Properties predicted by machine learning (not first-principles results)

compound & method & remark & modulus of elasticity [GPa] \\
\hline
63.1Ta$_2$O$_5$–17.1Y$_2$O$_3$–19.8SiO$_2$ glass (mol%) & ML-r2SCAN+rVV10 & a learned potential made the glass & 90 \\
amorphous Pb64Ga19In17 oxide & ML-r2SCAN+rVV10 & a learned potential made the glass & 39.9 \\
amorphous Al59Zr41 oxynitride with 31% N & ML-r2SCAN+rVV10 & a learned potential made the glass & 158 \\
Nb$_{28}$As$_{17}$Se$_{55}$ glass & ML-r2SCAN+rVV10 & a learned potential made the glass & 36.9 \\
amorphous Al62Ba38 oxide & ML-r2SCAN+rVV10 & a learned potential made the glass & 68 \\
Al$_{0.58}$Hf$_{0.42}$O$_{1.443}$N$_{0.178}$ glass & ML-r2SCAN+rVV10 & a learned potential made the glass & 160 \\
Ge$_{49}$Te$_{30}$Se$_{21}$ glass & ML-r2SCAN+rVV10 & a learned potential made the glass & 29.2 \\
72.1SnO$_2$–16.3La$_2$O$_3$–11.6WO$_3$ glass (mol%) & ML-r2SCAN+rVV10 & a learned potential made the glass & 98 \\
amorphous Fe61Y39 oxide & ML-r2SCAN+rVV10 & a learned potential made the glass & 105 \\
Ge$_{14}$Te$_{67}$Se$_{19}$ glass & ML-r2SCAN+rVV10 & a learned potential made the glass & 18.0 \\
B$_{67}$H$_{33}$ glass (mass density 2.539 g cm⁻³) & ML-r2SCAN+rVV10 & a learned potential made the glass & 420 \\
Hf$_{0.56}$Si$_{0.44}$O$_{0.979}$N$_{0.68}$ glass & ML-r2SCAN+rVV10 & a learned potential made the glass & 147 \\
43.9La$_2$O$_3$–56.1ZnO glass (mol%) & ML-r2SCAN+rVV10 & a learned potential made the glass & 78 \\
non-crystalline Ge$_{36}$Sn$_{64}$ & ML-r2SCAN+rVV10 & a learned potential made the glass & 53 \\
45SiO$_2$–45SrO–10GeO$_2$ glass (mol%) & ML-r2SCAN+rVV10 & a learned potential made the glass & 63 \\
Ge$_{21}$Se$_{43}$S$_{15}$Te$_{21}$ glass & ML-r2SCAN+rVV10 & a learned potential made the glass & 14.9 \\